Surrogate-model predictions

[ML-estimated r²SCAN+rVV10] Pnma Ir3Si4(100) on I4/mmm Th2N2Te(101) (remark: this method failed a lab check: work of separation): interfacial work of separation = 1.68 J m-2
[ML-estimated r²SCAN+rVV10] Fm-3m Pd(100) on R-3m RbHoS2(0001) (remark: this method failed a lab check: work of separation): interfacial work of separation = 0.44 J m-2